Predictions of a model fitted to DFT for possibly hypothetical materials.

YAlCr6Se12 (P-1) by ML-r2SCAN => bulk modulus K 60 GPa
La6Zn23Hf (Fm-3m) by ML-r2SCAN => room-temperature resistivity 100 micro-ohm cm
SrMg2Bi2(0001)/HfS2(0001) interface by ML-r2SCAN+rVV10 (remark: this method failed a lab check) => interfacial work of separation 0.5 J/m²
Ni5Tl3 (0 1 1) (Pmma) by ML-r2SCAN => vacuum work function 4.0 eV
silicon(IV) sulfide (I41/acd), As dopant on a Si site by ML-HSE06 (remark: further charges may be stable) => (0/-) CTL above the VBM 2.2 eV
AuAlS2 (R-3m) by ML-r2SCAN => static k value 10
Immm CsS(101) on C2/c LiTa3O8(110) by ML-r2SCAN+rVV10 with HSE06 band edges => valence-band edge of CsS above that of LiTa3O8 3.7 eV
amorphous Si48Ga35Zr17 oxide by ML-r2SCAN (remark: a learned potential made the glass) => total dielectric constant (electronic + ionic) 8
NbN(100)/ML BiOI contact by ML-r2SCAN+rVV10 => unrelaxed interfacial cleavage energy 0.7 J/m²
amorphous Al–Ta–La–O–N (20.6 at.% Al, 13.1 at.% Ta, 5.9 at.% La, 36.2 at.% O and 24.2 at.% N) by an ML model of a learned potential => mass density 5.7 g/cm³
In0.0625Al0.9375As0.5625P0.4375–GaAs heterointerface grown on GaAs(001) by ML-HSE06 + SOC (remark: this method failed a lab check) => valence-band edge of In0.0625Al0.9375As0.5625P0.4375 above that of GaAs -0.7 eV
LaSr on amorphous Al2O3 with 2 O/nm² between them by ML-r2SCAN (remark: a learned potential made the glass; this method failed a lab check) => effective metal work function 3.2 eV
Cu3GeMoW2O12 (P1) by ML-r2SCAN+U => predicted E_g 0.6 eV
RhO2/BeTe(110) interface by ML-r2SCAN => specific interfacial energy -4.4 J/m²
ZnZrN2 (Pna21) by ML-HSE06 => high-frequency dielectric constant 6.0
Mg16Ti7SnBi8O45 (0001) (R3m) by ML-r2SCAN => γ_surf 0.9 J/m²